Estimated by a model fitted to DFT

| crystal | functional | remark | interfacial work of separation [J/m2] |
|---|---|---|---|
| P63mc AlN(11-20) on Pnnm FeP2(001) | ML-estimated r2SCAN+rVV10 | - | 2.46 |
| Y2BiO2(101) on top of Ag(100) | ML-estimated r2SCAN+rVV10 | - | 1.05 |
| ScVO4(101) on top of Li2S(110) | ML-estimated r2SCAN+rVV10 | - | 0.93 |
| Al(100) on top of ScS(100) | ML-estimated r2SCAN+rVV10 | - | 1.11 |
| SrPd2(110) on top of cubic TaN(100) | ML-estimated r2SCAN+rVV10 | - | 1.91 |
| Pm-3m MgAg(110) on I4/mmm TiAl3(112) | ML-estimated r2SCAN+rVV10 | - | 2.08 |
| I4/m Ti5Te4(110) on Fm-3m La(111) | ML-estimated r2SCAN+rVV10 | - | 1.59 |
| AuSn(10-11) on top of TiSi2(001) (Fddd) | ML-estimated r2SCAN+rVV10 | - | 2.14 |
| HfRu(111) on top of Rh2P(111) | ML-estimated r2SCAN+rVV10 | - | 4.04 |
| Pd3Sn(100) on top of Pd7Se4(010) | ML-estimated r2SCAN+rVV10 | - | 2.46 |
| I-4 ZnIn2Te4(100) on F-43m NbFeSb(110) | ML-estimated r2SCAN+rVV10 | - | 1.64 |
| Y(0001) deposited on N-terminated TaN(0001) (tungsten carbide structure) | ML-estimated r2SCAN+rVV10 | this method has passed no lab check, and failed one on pairs that react | 6.45 |
| Na(110) deposited on B-terminated MgB2(0001) (aluminium diboride type) | ML-estimated r2SCAN+rVV10 | this method has passed no lab check, and failed one on pairs that react | 2.22 |
| HfRu(100) on top of TiSi2(001) (Cmcm) | ML-estimated r2SCAN+rVV10 | - | 4.5 |
| Ti3AlN(100) on top of TaC(100) | ML-estimated r2SCAN+rVV10 | - | 2.62 |
| Pb3O4(110) on top of Zn2V2O7(021) | ML-estimated r2SCAN+rVV10 | - | 0.38 |